Source of all values: a machine-learned model estimating the named method's output, not calculations or measurements. Some random noise has been added.

For a system consisting of a single Co interstitial in the interfacial region of YGe (CrB type)/SiGe(110) (remark: an idealized interface), the ML-estimated r2SCAN interfacial segregation energy is about -1.78 eV.
For Zn(0001) deposited over an amount of B equivalent to 0.17 ML on C49-type TiSi2(001) (remark: this method has passed no lab check, and failed one on pairs that react), the interfacial work of separation (both surfaces relaxed, impurity retained by the one that binds it more strongly) expected from ML-estimated r2SCAN+rVV10 is 1.4 J/m2.
The work of separation after relaxation obtained with ML-estimated r2SCAN+rVV10 for CuAu(101) on YOF(0001) (rhombohedral oxyfluoride structure) with H at 12.9 atoms per nm² where the two meet (remark: this method failed a lab check: a work of adhesion's change between two substrates) is 0.4 J/m².
Checked the ML-estimated r2SCAN+rVV10 relaxed separation work (lower of the values for leaving the impurity on the film or on the substrate) for TiN(001)/Zr-ended SrZrO3(010) (orthorhombic perovskite structure) with S at an areal density of 4.5 nm^-2 between film and substrate (remark: this method failed a lab check: a work of adhesion's change between two substrates) and got about 0.5 J/m².
In ML-estimated HSE06, the binding energy (neutral pair relative to its separate neutral parts, positive if bound) associated with an extra Li atom between lattice sites immediately neighbouring Ta on the Sr sublattice in tetragonal SrTiO3 is 1.2 eV.
